Estimated by a model fitted to DFT

Q: What does ML-estimated r²SCAN+rVV10 give for CuAu(101) [P4/mmm]/silver aluminum telluride (110) [I-42d] (remark: this method failed a lab check: work of separation)?
A: The separation work is 1.27 J/m2.

Task: estimate the ML-estimated r²SCAN+rVV10 result for gold(111) deposited on rock salt-structured niobium carbide (001) (remark: this method has passed no lab check, and failed one on pairs that react).
Answer: ideal work of separation (W_sep) 1.7 J/m2

Task: estimate the ML-estimated r²SCAN+rVV10 result for SrHg(100) [Pm-3m]/VFeSb(110) [F-43m] (remark: this method failed a lab check: work of separation).
Answer: separation work 2.09 J/m2

Q: What does ML-estimated r²SCAN+rVV10 give for strontium(0001) [P63/mmc]/Hf3Si2(100) [P4/mbm]?
A: The separation work is 1.66 J/m2.

Task: estimate the ML-estimated r²SCAN+rVV10 result for Cu3Au(111) deposited on scheelite-structured lead tungstate (001) (remark: this method failed a lab check: a work of adhesion's change between two substrates).
Answer: ideal work of separation (W_sep) 0.74 J/m2

Q: What does ML-estimated r²SCAN+rVV10 give for aluminum(001) deposited on Sn-terminated orthorhombic perovskite-structured calcium stannate (010) (remark: this method failed a lab check: a work of adhesion's change between two substrates)?
A: The ideal work of separation (W_sep) is 2.48 J/m2.

Q: What does ML-estimated r²SCAN+rVV10 give for tungsten diboride (0001) [P63/mmc]/Ni3Ge(100) [Pm-3m]?
A: The separation work is 6.3 J/m2.

Task: estimate the ML-estimated r²SCAN+rVV10 result for AlInP2(100) [P-4m2] [zincblende (110)]/copper gallium oxide (01-12) [R-3m].
Answer: separation work 0.97 J/m2

Task: estimate the ML-estimated r²SCAN+rVV10 result for hafnium nitride (100) [Fm-3m]/tungsten(111) [Im-3m].
Answer: separation work 3.28 J/m2

Task: estimate the ML-estimated r²SCAN+rVV10 result for arsenic(0001) [R-3m]/InGaN2(010) [Pmc21] [wurtzite (10-10)] (remark: this method failed a lab check: work of separation).
Answer: separation work 1.06 J/m2

Q: What does ML-estimated r²SCAN+rVV10 give for tungsten(110) [Im-3m]/rhodium(100) [Fm-3m]?
A: The separation work is 6.59 J/m2.

Task: estimate the ML-estimated r²SCAN+rVV10 result for TiN(001) on SrSnO3(001) (orthorhombic perovskite structure) (remark: this method failed a lab check: a work of adhesion's change between two substrates).
Answer: ideal work of separation (W_sep) 2.12 J/m2

Q: What does ML-estimated r²SCAN+rVV10 give for tungsten carbide (11-20) [P-6m2]/Ca3BN3(110) [P4/mmm] (remark: this method failed a lab check: work of separation)?
A: The separation work is 2.01 J/m2.

Task: estimate the ML-estimated r²SCAN+rVV10 result for palladium diarsenide (111) [Pa-3]/nickel monoaluminide (110) [Pm-3m].
Answer: separation work 2.21 J/m2

Task: estimate the ML-estimated r²SCAN+rVV10 result for AuSn(10-10) [P63/mmc]/lanthanum tristannide (111) [Pm-3m].
Answer: separation work 1.27 J/m2

Q: What does ML-estimated r²SCAN+rVV10 give for bismuth telluride (0001) [R-3m]/RbHoO2(10-14) [R-3m]?
A: The separation work is 0.36 J/m2.

Task: estimate the ML-estimated r²SCAN+rVV10 result for ThNi2(10-11) [P6/mmm]/cesium sulfide (001) [Pnma] (remark: this method failed a lab check: work of separation).
Answer: separation work 0.81 J/m2

Task: estimate the ML-estimated r²SCAN+rVV10 result for Fm-3m VH2(111) on Fd-3m LuRh2(111).
Answer: separation work 3.54 J/m2

Q: What does ML-estimated r²SCAN+rVV10 give for Y4C5(100) [Pbam]/palladium monogermanide (011) [Pnma]?
A: The separation work is 2.1 J/m2.

Q: What does ML-estimated r²SCAN+rVV10 give for gadolinium orthogallate (100) [Pnma]/silicon(110) [Fd-3m]?
A: The separation work is 2.02 J/m2.

Q: What does ML-estimated r²SCAN+rVV10 give for Cmc21 Ag5SbS4(110) on I4/mcm KInTe2(100)?
A: The separation work is 0.75 J/m2.

Task: estimate the ML-estimated r²SCAN+rVV10 result for iridium monosilicide (101) [Pnma]/MgPd(110) [Pm-3m].
Answer: separation work 2.97 J/m2

Task: estimate the ML-estimated r²SCAN+rVV10 result for nickel carbide (01-12) [R-3c]/beryllium(0001) [P63/mmc].
Answer: separation work 4.07 J/m2

Task: estimate the ML-estimated r²SCAN+rVV10 result for Pd3S(001) [Cmcm]/ruthenium aluminide (110) [Pm-3m].
Answer: separation work 3.38 J/m2